orthorhombic AgCu2Sc6 in Immm; ML-r2SCAN meta-GGA; formation enthalpy: -0.2 eV/atom
orthorhombic AgF7Sc2 in Imma, (0 1 0) face; ML-r2SCAN meta-GGA; ionization energy: 6.8 eV
amorphous Si57Mg32Ti11 oxynitride with 19% N; an ML model of a learned potential; mass density ρ_m: 2.7 g/cm³
orthorhombic PdSi2Ti3 in Pnma; ML-r2SCAN meta-GGA; intrinsic resistivity at 300 K: 96 uOhm cm
cubic HfO8Sr6 in Fm-3m, O_i center; ML-r2SCAN with HSE06 band edges (remark: further charges may be stable); ε(+/0) − E_v: 0.8 eV
orthorhombic Ag2LiO4P in Cmc21; ML-r2SCAN meta-GGA (remark: without LO-TO splitting); highest-frequency Γ mode without LO–TO splitting: 1046 1/cm
monolayer BiOI on PdBi2; ML-r2SCAN+rVV10; work of adhesion W_adh for rigid separation: 0.3 J m⁻²
cubic Al5Fe9Mn2Ni3 in P-43m; ML-r2SCAN meta-GGA; predicted bandgap: 0.0 eV
orthorhombic KO3RbSi in Ama2, temp. 300 K; ML-r2SCAN meta-GGA; κ_lat without phonon-isotope scattering: 1.3 W/(m K)
tetragonal Co2Ga3Ni3 in I-42m, (1 0 0) face; ML-r2SCAN meta-GGA; surface energy per unit area: 1.8 J m⁻²
amorphous Y0.5Al0.29La0.21O1.5; ML-HSE06 hybrid DFT (remark: a learned potential made the glass); predicted band gap E_g including band-tail states: 5.1 eV
cubic N4Y3Zr in Pm-3m; ML-r2SCAN meta-GGA; plasma frequency: 4.7 eV